These notes report only estimates from a machine-learned model of what the named methods would give, not calculations or measurements. Some random noise has been added.

Based on estimated HSE06, the interstitial trapping energy (energy before capture minus energy after, neutral charge states throughout) for Ta at an interstitial site bound to a single AlV defect in Si (Fd-3m) is estimated at about 2.54 eV.
Going by estimated HSE06, the total binding energy for the SiSb3V complex in Ge (Fd-3m) (remark: all defects neutral) should be 4.7 eV.
If estimated HSE06 is used for one Mg atom in place of a host Ge atom next to B at an interstitial site in SiGe (F-43m), the resulting neutral-pair binding energy (positive when the pair is more stable than its separate neutral parts) is 4.22 eV.
The table lists the estimated HSE06 neutral complex binding energy for an extra C atom between lattice sites with a substitutional Cl atom as its nearest neighbour in Ge (Fd-3m) as 2.1 eV.
